Crystal & Space group & Case & Theory & Remark & Result \\
\hline
Mn5Au2Ge & I4/mmm & (001) surface & ML-RPBE & - & H adsorption energy (RPBE) -0.29 eV \\
junction between Zn$_x$Cd$_{1-x}$Se (x = 0.5) and GaAs$_{1-x}$Sb$_x$ (x = 0.5), coherently strained to (001)-oriented InP & - & - & ML-HSE06 + spin-orbit coupling & this method failed a lab check & conduction-band edge of GaAs$_{0.5}$Sb$_{0.5}$ above that of Zn$_{0.5}$Cd$_{0.5}$Se 0.25 eV \\
C7F6BrNS & P-1 & - & ML-r2SCAN+rVV10 & - & electron band mass 4.8 m_e \\
Ge2Pb3CO12 & I41/a & - & ML-PBE0 & - & static dielectric constant 17.0 \\
SSeW & P$\bar{3}$m1 & Pm$_{W}$ & ML-HSE06 & further charges may be stable; 4f levels left out & (0/1−) charge transition level above the VBM 0.21 eV \\
junction between In$_x$Ga$_{1-x}$As (x = 0.3125) and Al$_x$Ga$_{1-x}$As (x = 0.75), coherently strained to (110)-oriented InAs$_{0.8125}$P$_{0.1875}$ & - & - & ML-HSE06 + spin-orbit coupling & this method failed a lab check & valence-band edge of In$_{0.3125}$Ga$_{0.6875}$As above that of Al$_{0.75}$Ga$_{0.25}$As 0.29 eV \\
IMn$_4$PSe$_2$ & I$\bar{4}$2m & - & ML-HSE06 & - & estimated E$_g$ 2.58 eV \\
interface between a-Mg$_{0.7}$Zr$_{0.3}$O$_{1.3}$ and 1L MoS$_2$ & - & - & ML-r2SCAN with hybrid band edges & a learned potential made the glass; this method failed a lab check & electron barrier height 3.05 eV \\
film of ThGe(100) (Fm$\bar{3}$m) on Cu(100) (Fm$\bar{3}$m) & - & - & ML-r2SCAN+rVV10 & this method failed a lab check & work of separation (WoS) 2.46 J/m2 \\
Ti2NbCu & F-43m & (110) surface & ML-r2SCAN & - & vacuum work function 4.22 eV \\
melt-quenched amorphous hafnium zirconium oxynitride (Zr/(Hf+Zr) = 0.28, N/(N+O) = 0.33) & - & - & ML-r2SCAN+rVV10 & a learned potential made the glass & density (d) 8.72 g/cc \\
Cu2MnGeS2Se2 & Fmm2 & Al on Ge's site & ML-HSE06 & further charges may be stable & (0/1−) charge transition level above the VBM 0.07 eV \\